## MgZnGe (Pnma)
ML-r2SCAN results
plasma frequency: 3.07 eV

## Ce2Pd2Pb (P4/mbm)
ML-r2SCAN results
plasma frequency: 2.63 eV

## Y2Pd4CuSb3 (P-4m2)
ML-r2SCAN results
plasma frequency: 3.91 eV

## Pd6CuGa (P4/mmm)
ML-r2SCAN results
plasma frequency: 5.43 eV

## ScNi2Zn (Fm-3m)
ML-r2SCAN results
plasma frequency: 5.75 eV

## Mg5AgAu (P4/mmm)
ML-r2SCAN results
plasma frequency: 6.90 eV

## HfNbTa2 (P4/mmm)
ML-r2SCAN results
plasma frequency: 6.83 eV

## HoCuGe (P63mc)
ML-r2SCAN results
plasma frequency: 2.04 eV

## Mg5Pt4Ge (P4/mmm)
ML-r2SCAN results
plasma frequency: 6.59 eV

## LiPb2MnS6 (P-3m1)
ML-r2SCAN results
plasma frequency: 2.12 eV

## Ba3Cu2Au4 (C2/m)
ML-r2SCAN results
plasma frequency: 3.79 eV

## Y32In16IrRu7 (C2/m)
ML-r2SCAN results
plasma frequency: 1.52 eV

## Sc2MgRh3Ge4 (P-4m2)
ML-r2SCAN results
plasma frequency: 4.23 eV

## Ta2TiPd (P4/mmm)
ML-r2SCAN results
plasma frequency: 4.93 eV

## LiAg6Zn6 (P6/mmm)
ML-r2SCAN results
plasma frequency: 6.30 eV

## Sr2AuIn6 (P-3m1)
ML-r2SCAN results
plasma frequency: 4.84 eV

## Ca2Ce2GaGe3 (Pmc21)
ML-r2SCAN results
plasma frequency: 1.42 eV

## Y6InAl2 (Immm)
ML-r2SCAN results
plasma frequency: 1.39 eV

## TiCu7Al5 (Imm2)
ML-r2SCAN results
plasma frequency: 3.81 eV

## Pa2Se4F (Ima2)
ML-r²SCAN+rVV10 results
plasma frequency: 0.83 eV

## Y2Cu3Ag2Au (F-43m)
ML-r2SCAN results
plasma frequency: 4.43 eV

## HfVCO (P63mc)
ML-r2SCAN results
plasma frequency: 3.13 eV

## Li2Ti4N5 (P-3m1)
ML-r2SCAN results
plasma frequency: 3.33 eV

## Hf2NbIn (P4/mmm)
ML-r2SCAN results
plasma frequency: 4.34 eV